Compound & Symmetry & Theory & ⟨ε2^inter⟩ (800–2500 nm) \\
\hline
cubic TaIrSZn & F-43m, cubic & ML-DFT (r2SCAN) & 15 \\
orthorhombic Zr20H20F6PS12 & Cmmm, orthorhombic & ML-r2SCAN+rVV10 & 22 \\
MgSc3Zn3 & P63/m & ML-DFT (r2SCAN) & 41 \\
SrCaCu2Al2 & P-3m1 & ML-DFT (r2SCAN) & 23 \\
monoclinic Y6Bi2SSe3 & C2/m, monoclinic & ML-r2SCAN+rVV10 & 19 \\
Ag2MgTi & P-3 & ML-DFT (r2SCAN) & 39 \\
tetragonal Sc3Ti2Au & P4/mmm, tetragonal & ML-DFT (r2SCAN) & 38 \\
monoclinic TiV4N & C2/m, monoclinic & ML-DFT (r2SCAN) & 43 \\
tetragonal Ti8CoAg3 & P4/mmm, tetragonal & ML-DFT (r2SCAN) & 37 \\
orthorhombic Nb2Pd8Si & Immm, orthorhombic & ML-DFT (r2SCAN) & 31 \\
Rb3Ag8S6 & C2/m & ML-DFT (r2SCAN) & 2 \\
hexagonal Sc3Co3Ge2B & P-62m, hexagonal & ML-DFT (r2SCAN) & 23 \\
orthorhombic Mg4Ga4Au11 & P2_12_12, orthorhombic & ML-DFT (r2SCAN) & 65 \\
tetragonal ScBeNiP2 & I-4m2, tetragonal & ML-DFT (r2SCAN) & 22 \\
hexagonal Y4Mg2Ag2Rh & P-6, hexagonal & ML-DFT (r2SCAN) & 41 \\
rhombohedral Mn2Au4InCu & R-3m, rhombohedral & ML-DFT (r2SCAN) & 27 \\
triclinic In2Bi8B2Te3S & P-1, triclinic & ML-r2SCAN+rVV10 & 29 \\
monoclinic Sn2TiTaN4 & P2/m, monoclinic & ML-DFT (r2SCAN) & 20 \\
tetragonal Hf2ZrAu & P4/mmm, tetragonal & ML-DFT (r2SCAN) & 45 \\
BaMg5Ga6 & Cmmm & ML-DFT (r2SCAN) & 54 \\
rhombohedral Ca6MgCo & R-3m, rhombohedral & ML-DFT (r2SCAN) & 32 \\
MgBiRh2 & C2/m & ML-DFT (r2SCAN) & 29 \\
ThRu2Si2 & P1 & ML-DFT (r2SCAN) & 24 \\
hexagonal Sr4CuC2S & P-6m2, hexagonal & ML-DFT (r2SCAN) & 10 \\
cubic PdZrCuZn & F-43m, cubic & ML-DFT (r2SCAN) & 35 \\
tetragonal CAgRhCo & I-4m2, tetragonal & ML-DFT (r2SCAN) & 38 \\
MgRh6Sb4 & P-6m2 & ML-DFT (r2SCAN) & 28 \\
monoclinic Li7Mg21Ga3Pd2 & Pm, monoclinic & ML-DFT (r2SCAN) & 58 \\
tetragonal Ba2C & P4/mmm, tetragonal & ML-DFT (r2SCAN) & 16 \\
rhombohedral Pt4Zn3In & R-3m, rhombohedral & ML-DFT (r2SCAN) & 17 \\
orthorhombic MgCuSn2 & Cmcm, orthorhombic & ML-DFT (r2SCAN) & 52 \\
orthorhombic YbPtIn4 & Cmcm, orthorhombic & ML-DFT (r2SCAN) & 48 \\